Output of a DFT surrogate for possibly hypothetical materials (not calculations).

ML-r²SCAN predicts that Y<sub>3</sub>Co<sub>2</sub>AuIn<sub>3</sub> (#189) has a mean imaginary part of the interband dielectric function from 800 to 2500 nm of 28. ML-r²SCAN predicts that Al<sub>5</sub>CuZn<sub>4</sub> (#123) has a mean imaginary part of the interband dielectric function from 800 to 2500 nm of 55. ML-r²SCAN+rVV10 gives Ca<sub>3</sub>LaAs<sub>4</sub> (#65) a mean imaginary part of the interband dielectric function from 800 to 2500 nm of 9. ML-r²SCAN predicts that Sr<sub>2</sub>NiZn<sub>3</sub> (#194) has a mean imaginary part of the interband dielectric function from 800 to 2500 nm of 36. ML-r²SCAN predicts that NdMg<sub>2</sub>Y (#225) has a mean imaginary part of the interband dielectric function from 800 to 2500 nm of 25. ML-r²SCAN+rVV10 gives SrCa<sub>5</sub>Sn<sub>2</sub>Ir<sub>2</sub>N<sub>3</sub> (#123) a mean imaginary part of the interband dielectric function from 800 to 2500 nm of 20. ML-r²SCAN predicts that Ti<sub>3</sub>Nb<sub>7</sub>Sb<sub>14</sub>S<sub>11</sub> (#189) has a mean imaginary part of the interband dielectric function from 800 to 2500 nm of 16. ML-r²SCAN gives LaRh<sub>4</sub>Si<sub>4</sub> (#86) a mean imaginary part of the interband dielectric function from 800 to 2500 nm of 25.